Estimated by a model fitted to DFT

Q: What does ML-estimated hybrid DFT (HSE06) give for Mn on Ti's site next to a vacancy of Ti in tetragonal SrTiO3 (I4/mcm)?
A: The binding energy (neutral defects, positive means attraction) is 0.19 eV.

Task: estimate the ML-hybrid DFT (HSE06) result for the Na_Si–V_Si complex in 4H-silicon carbide (P6₃mc, #186).
Answer: binding energy (Na_Si′′ + V_Si′ ⇌ (Na_Si–V_Si)′′′, positive means attraction) 0.21 eV